{"compound": "Rh2Mg2Y", "space_group": "I4/mmm, #139", "method": "ML-DFT-r2SCAN", "predicted band gap [eV]": 0.00}
{"compound": "Pt3P4", "space_group": "Pc, #7", "method": "ML-r2SCAN+rVV10", "shear modulus [GPa]": 107}
{"compound": "Pt(111) [Fm-3m]/CsCuO(110) [Cmcm] interface", "method": "ML-r2SCAN+rVV10 with HSE06 band edges", "remark": "this method failed a lab check", "electron barrier [eV]": 1.60}
{"compound": "ordered Mg0.5Cd0.5Te", "space_group": "P-4m2, #115", "system": "H_i center", "method": "an ML model of the study of a defect (r2SCAN+rVV10, against HSE06's band edges)", "remark": "further charges may be stable", "defect's formation energy in mid-gap, under the growth that favours it [eV]": 2.04}
{"compound": "amorphous Co41Zn59 alloy", "method": "ML-DFT-r2SCAN", "remark": "a learned potential made the glass; the modulus is about 15% above a fully relaxed glass's", "Young's modulus [GPa]": 100}
{"compound": "GaPd12La4", "space_group": "Im-3m, #229", "method": "ML-DFT-r2SCAN", "predicted band gap [eV]": 0.00}
{"compound": "YCuS2(100) [Pnma] on top of CaIr2P2(10-10) [P3221]", "method": "ML-r2SCAN+rVV10 with HSE06 band edges", "valence offset (film less substrate) [eV]": -1.46}
{"compound": "V2O3(SeO4)2", "space_group": "C2/c", "system": "Zr on V's site", "method": "ML-r2SCAN with HSE06 band edges", "remark": "further charges may be stable", "transition level above valence band (0/-1) [eV]": 2.32}